Values estimated by a neural network

ML-r²SCAN+rVV10 run on Ga₈In₄Ba₃Te₇S₁₄ (I23, #197) finished: valence-band hole effective mass = 2.64 m_0
ML-r²SCAN+rVV10 with HSE06 band edges run on CuPd (110)/rock salt-structured SrO (001) finished: n-type SBH = 2.64 eV
ML-r2SCAN run on amorphous Si77La23 oxide (remark: a learned potential made the glass) finished: formation energy = -3.10 eV per atom
ML-r2SCAN run on ZnFe₂O₄ (zinc ferrite) (R3m, #160), (112̄0) surface finished: E_vac − E_VBM = 5.51 eV
ML-r2SCAN run on Zn₂Rb₂TeO₆ (C2/m, #12) finished: valence-band hole effective mass = 4.7 m_0
ML-r²SCAN+rVV10 with HSE06 band edges run on hexagonal WS₂ (0001) covered by orthorhombic YCrO₃ (110) finished: valence-band edge of YCrO₃ above that of WS₂ = -0.89 eV
ML-r2SCAN run on AgRbO (C2/m, #12), (001) surface, from the bulk band edges finished: E_vac − E_VBM = 3.05 eV
ML-HSE06 with spin–orbit coupling run on GaAs₁₋ₓPₓ (x = 0.375)/Al₀.₀₆₂₅Ga₀.₉₃₇₅As₀.₁₈₇₅P₀.₈₁₂₅ heterostructure, pseudomorphic on GaAs(110) (remark: this method failed a lab check) finished: valence-band edge of GaAs₀.₆₂₅P₀.₃₇₅ above that of Al₀.₀₆₂₅Ga₀.₉₃₇₅As₀.₁₈₇₅P₀.₈₁₂₅ = 0.17 eV
ML-r²SCAN+rVV10 run on bilayer Nb2CSe2 (remark: this method failed a lab check) finished: energy per unit area required to separate the layers = 0.386 J/m^2
ML-HSE06 run on SrAl2(AsO4)2F2 (P-1) finished: ε_∞ = 2.75
ML-r²SCAN+rVV10 with HSE06 band edges run on Rh₂ZnSiS₆ (Cm, #8), Si vacancy, in the growth environment that most promotes this defect (remark: further charges may be stable) finished: midgap formation energy = 2.29 eV
ML-r2SCAN run on amorphous Ta71Ge29 at 2.172 g/cm³ (remark: a learned potential made the glass) finished: static dielectric constant ε_0 = 18.1